Task: estimate the ML-r²SCAN+rVV10 result for Fm-3m Fe3Si(110) on F-43m ZnTe(110) (remark: this method failed a lab check).
Answer: ideal work of separation 1.5 J m⁻²

Q: What does ML-r²SCAN+rVV10 give for ruthenium diarsenide (010) [Pnnm] covered by aluminum(100) [Fm-3m] (remark: this method failed a lab check)?
A: The ideal work of separation is 1.9 J m⁻².

Task: estimate the ML-r²SCAN+rVV10 result for RbSmSe2(11-20) [R-3m] covered by thorium oxyselenide (001) [P4/nmm] (remark: this method failed a lab check).
Answer: ideal work of separation 0.5 J m⁻²

Task: estimate the ML-r²SCAN+rVV10 result for barium peroxide (001) [I4/mmm] covered by Y5Si3(0001) [P6_3/mcm] (remark: this method failed a lab check).
Answer: ideal work of separation 5.5 J m⁻²

Task: estimate the ML-r²SCAN+rVV10 result for cesium dichloroiodide (12-32) [R-3m] covered by zinc orthostannate (001) [Imma] [spinel (100)] (remark: this method failed a lab check).
Answer: ideal work of separation 0.5 J m⁻²

Task: estimate the ML-r²SCAN+rVV10 result for Cmcm Sr3Sn2O7(100) on P63/mmc AuSn(10-10) (remark: this method failed a lab check).
Answer: ideal work of separation 0.8 J m⁻²

Q: What does ML-r²SCAN+rVV10 give for cadmium chloride (0001) [R-3m] covered by AgLaOS(001) [P4/nmm] (remark: this method failed a lab check)?
A: The ideal work of separation is 0.4 J m⁻².

Task: estimate the ML-r²SCAN+rVV10 result for P-31m Li2ZrF6(10-11) on P63/mmc WS2(0001) (remark: this method failed a lab check).
Answer: ideal work of separation 0.2 J m⁻²

Task: estimate the ML-r²SCAN+rVV10 result for rhodium trifluoride (01-12) [R-3c] covered by antimony telluride (0001) [R-3m] (remark: this method failed a lab check).
Answer: ideal work of separation 0.8 J m⁻²

Q: What does ML-r²SCAN+rVV10 give for calcium scandate (100) [Pnma] covered by thorium monotelluride (110) [Pm-3m], fit 4 (remark: this method failed a lab check)?
A: The ideal work of separation is 1.3 J m⁻².

Task: estimate the ML-r²SCAN+rVV10 result for calcium zirconate (001) [Pnma] covered by VNi3(001) [I4/mmm] (remark: this method failed a lab check).
Answer: ideal work of separation 2.4 J m⁻²

Task: estimate the ML-r²SCAN+rVV10 result for gallium arsenide (100) [F-43m] covered by BaAl2Te4(100) [P4/nbm], fit 2 (remark: this method failed a lab check).
Answer: ideal work of separation 0.5 J m⁻²

Task: estimate the ML-r²SCAN+rVV10 result for barium titanate (100) [Amm2] covered by lanthanum oxysulfide (0001) [P-3m1] (remark: this method failed a lab check).
Answer: ideal work of separation 1.5 J m⁻²

Task: estimate the ML-r²SCAN+rVV10 result for SrZnF4(001) [I4_1/a] covered by zirconium(10-11) [P6_3/mmc] (remark: this method failed a lab check).
Answer: ideal work of separation 2.1 J m⁻²

Q: What does ML-r²SCAN+rVV10 give for Pmn21 Cu2CdGeS4(110) on Pn-3m Cu2O(111) (remark: this method failed a lab check)?
A: The ideal work of separation is 0.9 J m⁻².

Q: What does ML-r²SCAN+rVV10 give for P63/mmc Pt2B(0001) on Fm-3m CoSi2(111) (remark: this method failed a lab check)?
A: The ideal work of separation is 3.7 J m⁻².

Q: What does ML-r²SCAN+rVV10 give for copper zinc silicon sulfide (010) [Pmn2_1] covered by YGe(111) [Cmcm] (remark: this method failed a lab check)?
A: The ideal work of separation is 0.9 J m⁻².

Task: estimate the ML-r²SCAN+rVV10 result for LaRh(010) [Cmcm] covered by thallium antimony telluride (10-14) [R-3m] (remark: this method failed a lab check).
Answer: ideal work of separation 1.5 J m⁻²

Q: What does ML-r²SCAN+rVV10 give for Fm-3m LiCl(100) on R-3m Ba3P2O8(0001) (remark: this method failed a lab check)?
A: The ideal work of separation is 0.3 J m⁻².

Task: estimate the ML-r²SCAN+rVV10 result for ScPdSb(100) [F-43m] covered by LaGa2(10-12) [P6/mmm] (remark: this method failed a lab check).
Answer: ideal work of separation 1.9 J m⁻²

Task: estimate the ML-r²SCAN+rVV10 result for AlInP2(100) [P-4m2] [zincblende (110)] covered by LaAsTe(100) [Pnma] (remark: this method failed a lab check).
Answer: ideal work of separation 0.7 J m⁻²

Q: What does ML-r²SCAN+rVV10 give for I-4 Zr3Te(101) on P3121 Te(10-10) (remark: this method failed a lab check)?
A: The ideal work of separation is 2.9 J m⁻².

Q: What does ML-r²SCAN+rVV10 give for gallium nitride (0001)A [P6_3mc] covered by Ge2As2Te5(0001) [P-3m1] (remark: this method failed a lab check)?
A: The ideal work of separation is 1.1 J m⁻².

Task: estimate the ML-r²SCAN+rVV10 result for AgLaOS(001) [P4/nmm] covered by lanthanum fluorosulfide (001) [P4/nmm], fit 2 (remark: this method failed a lab check).
Answer: ideal work of separation 0.9 J m⁻²